| Formula | Space group | Case | Theory | Remark | Result |
|---|---|---|---|---|---|
| Os(0001) on Si-ended RuSi(111) (caesium chloride structure) | - | - | ML-r2SCAN+rVV10 | this method failed a lab check | separation work 4.02 J/m^2 |
| InP0.3125As0.6875/Al0.1875In0.8125Sb heterostructure, (001) orientation, at the in-plane lattice constant of CdSe0.5Te0.5 | - | - | ML-HSE06 + spin-orbit coupling | this method failed a lab check | valence band offset ΔEv (positive if lower in In0.8125Al0.1875Sb) -0.56 eV |
| Mg3ZnO4 | #215 | Cl_O center, in the growth limit that most favours this defect | ML-r2SCAN with HSE06 band edges | further charges may be stable | formation energy with the Fermi level at midgap 0.29 eV |
| HfV3O8 | Cm | - | ML-HSE06 hybrid DFT | - | electronic part of the relative permittivity (εel) 4.84 |
| Nb5Sb4 on AlGaN2(0001) | - | - | ML-r2SCAN with HSE06 band edges | this method failed a lab check | ΦBn 1.37 eV |
| PdHf39N40 | #87 | V_N[0] center, under nitrogen-rich conditions | ML-r2SCAN meta-GGA | - | E_f 1.00 eV |
| (101) CuCd2GaTe4 surface | #121 | from the bulk band edges | ML-r2SCAN+rVV10 | - | ionization energy 5.03 eV |
| (10-12) Zr2Cr3Al surface | #194 | - | ML-r2SCAN meta-GGA | - | E_vac − EF 3.57 eV |